A fitted model's guesses for materials that may not exist (not calculations):

[ML-r2SCAN] orthorhombic CaInTeAsS2 (space group Pnma, no. 62): mass-specific isochoric heat capacity at 298 K = 0.335 J/g·K
[ML-r2SCAN] rhombohedral Zn3Al2S6 (zinc aluminum sulfide) (space group R3, no. 146), at T = 300 K: κ-weighted median phonon speed = 2.87 km/s
[ML-r2SCAN] tetragonal RaZn2S4 (radium zinc sulfide) (space group I4/m, no. 87): average volume per atom = 23.9 Å³ per atom
[ML-r2SCAN] Hf3Mn4Si4 (space group Immm): longitudinal sound velocity vL = 5.62 km/s
[ML-r²SCAN+rVV10] amorphous Hf0.76Ti0.12Zr0.12O2 (remark: a learned potential made the glass): average bond length d_avg = 2.092 angstrom
[ML-r2SCAN] monoclinic Y2Sb2In3Sn (space group Cm, no. 8): percentage of solar radiation absorbed by an opaque slab = 34.5 %
[ML-r²SCAN+rVV10] Mg3GeO (space group P321): density = 3.44 g/cm^3
[ML-r2SCAN] orthorhombic intermetallic Sc2Co3Ga4 (space group Fmmm, no. 69): lowest free-carrier plasma energy = 2.82 eV
[ML-r2SCAN] EuPdAl2 (space group Cmcm): plasmonic quality factor −ε1/ε2 at 633 nm = 0.31
[ML-r2SCAN] Ta2Be7Ni7Ge7S29 (space group P3m1): elastic constant C13 = 40 GPa
[ML-r²SCAN+rVV10] AlP(100) deposited on BaSnO3(110): dipole-induced potential shift at the interface = 1.17 eV
[ML-r²SCAN+U shifted to the HSE06 gap] monoclinic Pu(OH)2Br (space group P2_1/m, no. 11): optical birefringence (λ → ∞) = 0.051
[ML-HSE06 with spin–orbit coupling] junction between In0.125Al0.4375Ga0.4375As and Al0.6875Ga0.3125As0.75Sb0.25 on a (001) InP substrate: estimated band gap Eg of Al0.6875Ga0.3125As0.75Sb0.25 = 1.51 eV
[ML-r²SCAN+rVV10] tetragonal AuSn3Se4 (gold tin selenide) (space group I4/mmm, no. 139): estimated band gap with SOC = 0.00 eV
[ML-r²SCAN with spin–orbit coupling] rhombohedral Mg2ScTaO6 (magnesium scandium tantalum oxide) (space group R3, no. 146): linear spin-splitting coefficient for holes = 0.1199 eV Å
[ML-DD-r²SCANH with spin-orbit coupling] orthorhombic Ca2CO4 (space group Pnma, no. 62): minimum direct energy gap less the fundamental gap with the dielectric-dependent hybrid DD-r²SCANH = 0.001 eV
[ML-r2SCAN] MgSn(CeO3)2 (space group R-3): vibrational contribution to the free energy at 100 K = 55.3 meV atom⁻¹
[ML-r2SCAN] orthorhombic Al3Zn3Fe4Pd2Rh4 (space group Pmmm, no. 47): lowest principal unscreened plasma frequency = 3.33 eV
[ML-r²SCAN+U shifted to the HSE06 gap] K2Cr2TiO6 (space group C2/m): theoretical maximum power conversion efficiency of a 0.5 μm thick solar cell from direct absorption = 0.1 %
[ML-r²SCAN+U shifted to the HSE06 gap] triclinic W3Si2O13 (space group P1, no. 1): theoretical maximum power conversion efficiency of a 0.5 μm thick solar cell from direct absorption = 0.6 %
[ML-r2SCAN] tetragonal Rb3SeF7 (space group P4/mbm, no. 127): estimated slope of the minimum direct gap vs. ln(V/V0) = 0.20 eV
[ML-HSE06] tetragonal HgBe4Te5 (mercury beryllium telluride) (space group I-4m2, no. 119), (1110) surface, from the bulk band edges: EA = 3.21 eV
[ML-r²SCAN+U] hexagonal GaNbO2 (gallium niobium oxide) (space group P6_3/mmc, no. 194): interband part of Im ε(ω) at a photon energy of 0.75 eV = 15.0
[ML-r2SCAN] CaAgAuSn (space group F-43m): Fermi-level density of states = 0.286 per eV per atom